{"formula": "Mn3Ti(VO4)4", "sg": "Pm, monoclinic", "xc": "ML-r²SCAN+U", "estimated electronic band gap [eV]": 0.50}
{"formula": "ZnSi2PN5", "sg": "P2_1, monoclinic", "xc": "ML-r2SCAN", "estimated electronic band gap [eV]": 3.80}
{"formula": "Sn2AsS2", "sg": "Pbam", "xc": "ML-r²SCAN+rVV10", "estimated electronic band gap [eV]": 0.00}
{"formula": "Ir2W3O12", "sg": "Cmm2", "xc": "ML-r2SCAN", "estimated electronic band gap [eV]": 0.12}
{"formula": "SnSb6", "sg": "R-3m", "xc": "ML-r²SCAN+rVV10", "estimated electronic band gap [eV]": 0.00}
{"formula": "FeNi6Cu2", "sg": "C2/m", "xc": "ML-r2SCAN", "estimated electronic band gap [eV]": 0.00}
{"formula": "NbCl3", "sg": "P-62m, hexagonal", "xc": "ML-r²SCAN+rVV10", "estimated electronic band gap [eV]": 0.75}
{"formula": "ThRuC2", "sg": "Cc", "xc": "ML-r2SCAN", "estimated electronic band gap [eV]": 0.00}